Estimated by a model fitted to DFT

We ran ML-HSE06 on the I-on-N substitution in the first coordination shell of substitutional B on the Al site in wurtzite AlN and found that its fixed-charge binding energy for B_Al(0) + I_N(0) + e⁻ → B_Al–I_N(-1) is 1.86 eV.

When a nearest-neighbor pair of Zr replacing a Sc atom and Sr on the Sc site in bixbyite Sc2O3 is calculated with estimated HSE06 (remark: shallow levels aren't counted), the 0/-2 level, VBM-referenced is 5.4 eV.

We ran ML-predicted HSE06 on a nearest-neighbor pair of a hydrogen atom at an interstitial site and carbon in place of one hafnium atom in monoclinic HfO2 in P21/c (remark: shallow levels aren't counted) and found that its energy of the +3/+2 transition above the valence band top is 0.23 eV.

When carbon replacing an oxygen atom next to an iron atom occupying a germanium site in α-quartz GeO2 in P3121 is calculated with ML-HSE06, the E_B (neutral) is 1.49 eV.